Task: estimate the ML-r²SCAN+rVV10 result for amorphous Ir₀.₄₈H₀.₃₃Al₀.₁₉ (ρ = 2.187 g/cm³) (remark: a learned potential made the glass).
Answer: Young's modulus 159 GPa

Task: estimate the ML-r²SCAN+rVV10 result for amorphous La54Ga40W6 oxide (remark: a learned potential made the glass).
Answer: Young's modulus 80 GPa

Task: estimate the ML-r²SCAN+rVV10 result for amorphous lanthanum silicon aluminum zirconium oxynitride (La₀.₄₅Si₀.₂₆Al₀.₁₈Zr₀.₁₁O₀.₇₇₃N₀.₆₀₈) (remark: a learned potential made the glass).
Answer: Young's modulus 102 GPa

Task: estimate the ML-r²SCAN+rVV10 result for amorphous Zr₀.₆₁Hf₀.₃La₀.₀₉O₁.₉₆ (remark: a learned potential made the glass).
Answer: Young's modulus 134 GPa

Task: estimate the ML-r²SCAN+rVV10 result for amorphous Al₀.₇₂Mg₀.₁₄Sn₀.₁₄O₁.₅ (remark: a learned potential made the glass).
Answer: Young's modulus 152 GPa

Q: What does ML-r²SCAN+rVV10 give for amorphous Se₀.₅₅Te₀.₃₈Sn₀.₀₇ (remark: a learned potential made the glass)?
A: The Young's modulus is 17.0 GPa.

Task: estimate the ML-r²SCAN+rVV10 result for amorphous Zn₀.₅₆Zr₀.₃Ga₀.₁₄O₁.₃₇ (remark: a learned potential made the glass).
Answer: Young's modulus 106 GPa

Task: estimate the ML-r²SCAN+rVV10 result for amorphous Al₀.₇₇Zr₀.₁₉Ti₀.₀₄O₁.₆₁ (remark: a learned potential made the glass).
Answer: Young's modulus 152 GPa

Q: What does ML-r²SCAN+rVV10 give for amorphous Se₀.₇₅Te₀.₁₉As₀.₀₆ (remark: a learned potential made the glass)?
A: The Young's modulus is 13.8 GPa.

Q: What does ML-r2SCAN meta-GGA give for amorphous Co57Fe19Nb19B5 (remark: a learned potential made the glass; the modulus is about 15% above a fully relaxed glass's)?
A: The Young's modulus is 156 GPa.

Task: estimate the ML-r²SCAN+rVV10 result for amorphous Pt54Ba19Si17Zr10 oxynitride with 22% N (remark: a learned potential made the glass).
Answer: Young's modulus 70 GPa

Task: estimate the ML-r²SCAN+rVV10 result for amorphous C₀.₅₃H₀.₂₅Zr₀.₂₂ (ρ = 1.971 g/cm³) (remark: a learned potential made the glass).
Answer: Young's modulus 138 GPa

Q: What does ML-r²SCAN+rVV10 give for amorphous Ta66Co24Ti10 oxide (remark: a learned potential made the glass)?
A: The Young's modulus is 95 GPa.

Q: What does ML-r²SCAN+rVV10 give for amorphous Si77Sn23 oxide (remark: a learned potential made the glass)?
A: The Young's modulus is 68 GPa.

Q: What does ML-r²SCAN+rVV10 give for amorphous Se₀.₄₄Ge₀.₃₆Nb₀.₂ (remark: a learned potential made the glass)?
A: The Young's modulus is 43.0 GPa.

Q: What does ML-r²SCAN+rVV10 give for amorphous B58Co35Si7 oxide (remark: a learned potential made the glass)?
A: The Young's modulus is 52.0 GPa.